Estimates, from a fitted model

Exercise 4. Use the fact that the ML-estimated incompressibility of Bi2Te3O3F12 is 24.4 GPa.
Exercise 4. Use the fact that the ML-estimated incompressibility of HfV2Ni is 121 GPa.